Estimates for ideal, clean interfaces

Within ML-r2SCAN+rVV10, the Sm2O2Se(01-11) [P-3m1]/Sc2S3(001) [Fddd] interface is found to have a W_sep of 0.7 J m⁻².
the MoP2(010) [Cmc2_1]/CuAu3(111) [Pm-3m] interface was studied in ML-r2SCAN+rVV10, where its W_sep equals 1.7 J m⁻².
Within ML-r2SCAN+rVV10, Ibam SiSe2(010) on Fm-3m GeTe(110) is found to have a W_sep of 0.2 J m⁻².
Fm-3m PtIn2(111) on Pm-3m MgPd(110) was studied in ML-r2SCAN+rVV10, where its W_sep equals 1.8 J m⁻².
the NdCuS2(001) [P2_1/c]/CdSe(10-10) [P6_3mc] interface was studied in ML-r2SCAN+rVV10, where its W_sep equals 0.6 J m⁻².
Ga(010) on TiO2(100) (rutile structure) was studied in ML-r2SCAN+rVV10 (remark: this method failed a lab check: a work of adhesion's change between two substrates), where its W_sep equals 0.5 J m⁻².
Within ML-r2SCAN+rVV10, P-3m1 Li2CeP2(0001) on P63/mmc Li3P(0001) is found to have a W_sep of 1.1 J m⁻².
Within ML-r2SCAN+rVV10, the Ta2B(101) [I4/mcm]/MoSe2(0001) [P6_3/mmc] interface (remark: this method failed a lab check: work of separation) is found to have a W_sep of 1.4 J m⁻².
the HfB12(111) [Fm-3m]/Ta(111) [Im-3m] interface was studied in ML-r2SCAN+rVV10, where its W_sep equals 5.8 J m⁻².
Within ML-r2SCAN+rVV10, the ThN(100) [Fm-3m]/Ti6Ge5(010) [Ibam] interface is found to have a W_sep of 2.2 J m⁻².
the TiSe2(0001) [P-3m1]/GeTe(100) [Fm-3m] interface was studied in ML-r2SCAN+rVV10 (remark: this method failed a lab check: work of separation), where its W_sep equals 0.3 J m⁻².
Within ML-r2SCAN+rVV10, the V3B2(201) [P4/mbm]/Y2C3(110) [I-43d] interface is found to have a W_sep of 2.9 J m⁻².